Calculated results with some random noise added

A silicon–vacancy defect pair (SiZr–VO) in monoclinic ZrO2 (P2_1/c) was studied in approximate HSE06, where its binding energy (positive if they attract) (Si_Zr(-1) + v_O(0) → Si_Zr–v_O(-1)) equals 0.77 eV.
Within approximate HSE06, a beryllium–yttrium defect pair (BeAl–YAl) in 2H-AlN is found to have a binding energy (positive if they attract) (Be_Al(0) + Y_Al(0) → Be_Al–Y_Al(0)) of 0.51 eV.